Machine-learning estimates, not calculations

We ran ML-HSE06 on the nearest-neighbour pair of an extra Na atom between lattice sites and the V_Hf defect in monoclinic HfO2 and found that its pair binding energy at total charge 0 is 2.39 eV.
When Fe substituting for Al as a nearest neighbour of the Ta-on-Al substitution in α-Al2O3 is calculated with ML-estimated HSE06, the binding energy of the pair in charge state +1 is 1.57 eV.
When the nearest-neighbour pair of Na at a site normally held by Zr and substitutional C on the O site in m-ZrO2 is calculated with surrogate HSE06, the association energy for C_O(+4) + Na_Zr(-3) → C_O–Na_Zr(+1) is 3.7 eV.
We ran surrogate HSE06 on Si-site Mn with an adjacent Si vacancy carrying total charge +1 in SiC in F-43m (3C) and found that its rate-limiting migration barrier is 6.22 eV.
When As on Si's site next to Pd on Si's site in diamond cubic Si in Fd-3m is calculated with ML-HSE06 (remark: shallow levels aren't counted), the transition level for +1/0 relative to the VBM is 0.55 eV.
We ran ML-HSE06 on migration of interstitial Zr in InP in F-43m (zinc-blende, charge 0) and found that its energy barrier for diffusion (excluding formation) is 1.41 eV.
We ran ML-estimated HSE06 on a single Fe interstitial immediately neighbouring Zr at a site normally held by Si in α-quartz SiO2 in P3221 (remark: shallow levels aren't counted) and found that its 0/-1 charge-state transition energy above the VBM is 7.4 eV.
We ran surrogate HSE06 on Zr on Hf's site next to a vacancy of Zr in HfZrO4 in Pc (an ordered alloy) and found that its Fermi-level-dependent binding energy at the host's own trapped hole's level is 0.51 eV.
When Mg on Ga's site next to interstitial H in wurtzite GaN in P63mc is calculated with surrogate HSE06, the binding energy (attraction positive) for Mg_Ga(-1) + H_i(+1) → Mg_Ga–H_i(0) is 1.12 eV.